Rough figures, taken from calculations and perturbed at random

We ran approximate HSE06 on the F_C-Ge_Si complex in 4H-SiC and found that its pair binding energy (F_C(+3) + Ge_Si(0) → F_C–Ge_Si(+3)) is 0.18 eV. When the V_O defect next to one Ti atom in place of a host Hf atom in polar orthorhombic HfO2 is calculated with approximate HSE06, the ε(+1/-1) − E_V is 4.33 eV. We ran approximate HSE06 on the 1NN complex of a vacant O site with Ga on the Al sublattice in α-Al2O3 and found that its transition level for -1/-2 relative to the VBM is 6.91 eV. When a complex of Te on the As sublattice and S at a site normally held by As at nearest-neighbour separation in zinc-blende GaAs in F-43m is calculated with approximate HSE06, the binding energy (positive if they attract) (S_As(+1) + Te_As(+1) → S_As–Te_As(+2)) is -0.18 eV. When interstitial H atoms [-1] in YOF (rhombohedral) is calculated with approximate r2SCAN, the diffusion barrier (in all three dimensions) is 1.31 eV. We ran approximate HSE06 on magnesium on the aluminum site in rhombohedral perovskite LaAlO3 and found that its transition level above valence band (+1/0) is 0.34 eV. We ran approximate HSE06 on the C_N-O_N pair in bulk hexagonal BN and found that its association energy for C_N(0) + O_N(+1) → C_N–O_N(+1) is -0.28 eV. When F substituting for O paired with Fe at a Ga site in β-Ga2O3 is calculated with approximate HSE06, the binding energy evaluated at mid-gap is 0.28 eV. When a nearest-neighbor pair of gallium at a hafnium site and aluminum at a hafnium site in Hf0.5Zr0.5O2 in hafnia's polar orthorhombic form, with Hf and Zr in alternate (001) planes is calculated with approximate HSE06, the binding energy for E_F pinned at mid-gap is -0.22 eV. When Zn on Sn's site next to a vacancy of O in rutile SnO2 is calculated with approximate HSE06, the binding energy evaluated at the conduction band's bottom is 1.65 eV. When a complex of substitutional lithium on the aluminum sublattice and lithium at an aluminum site in wurtzite AlN is calculated with approximate HSE06 (remark: the host may rearrange around Li_Al–Li_Al(0); Li_Al–Li_Al can rearrange into a lower defect), the energy gain upon Li_Al(0) + Li_Al(0) → Li_Al–Li_Al(0) is 1.28 eV. When Sn substituting for In and the F-on-O substitution side by side in InGaZnO4 in P2/m (an ordered alloy) is calculated with approximate HSE06, the binding energy for E_F pinned at the conduction band's bottom is 0.01 eV. We ran approximate r2SCAN on Zr_i in the +2 charge state in ZnSe in F-43m (zinc-blende, unpaired electrons: 2) (remark: The search reached its limit of time before it had tried every likely hop, so a lower path is likelier than usual; If the spin changes on the way, to 0 unpaired electrons, the barrier in r2SCAN could be as low as 0.74 eV; If the spin changes on the way, to 0 unpaired electrons, the barrier in HSE06 could be as low as 0.90 eV) and found that its rate-limiting migration barrier (in all three dimensions) is 1.02 eV. When Cd in place of one Ga atom next to a P vacancy in zinc-blende GaP is calculated with approximate HSE06 (remark: v_P can rearrange into a lower defect), the pair binding energy (Cd_Ga(-1) + v_P(+1) → Cd_Ga–v_P(0)) is 0.79 eV. When a complex of an extra, interstitial C atom and a F interstitial in diamond cubic Si in Fd-3m is calculated with approximate HSE06, the energy gain upon C_i(-1) + F_i(+1) → C_i–F_i(0) is 2.22 eV. When a nearest-neighbor pair of substitutional Ga on the Zr sublattice and substitutional Cl on the O sublattice in monoclinic ZrO2 in P21/c is calculated with approximate HSE06, the neutral binding energy is 6.06 eV. We ran approximate HSE06 on substitutional C on the P site next to the P_In substitutional defect in zinc-blende InP in F-43m and found that its binding energy for E_F pinned at mid-gap is 1.13 eV. We ran approximate HSE06 on P substituting for N next to the Be-on-Ga substitution in wurtzite GaN (remark: Be_Ga–P_N can rearrange into a lower defect) and found that its fixed-charge binding energy (q = 0) is 1.3 eV. We ran approximate HSE06 on the nearest-neighbour configuration of one Ga atom in place of a host Mg atom and Ti substituting for Mg in periclase (MgO) and found that its ε(+3/+2) − E_V is 2.43 eV. When a complex of a fluorine interstitial and interstitial hydrogen in α-quartz SiO2 is calculated with approximate HSE06 (remark: F_i can rearrange into a lower defect), the charge-neutral pair binding energy is 6.56 eV. We ran approximate HSE06 on a nearest-neighbor pair of Ti on the Mo site and a F atom occupying a S site in bulk 2H-MoS2 and found that its binding energy of the pair in charge state 0 is 0.95 eV. When C substituting for N and O occupying one N site on neighbouring sites in Si2N2O in Cmc21 is calculated with approximate HSE06 (remark: C_N–O_N(0) has rearranged away from the named sites), the E(+1/0) − E_VBM is 1.92 eV.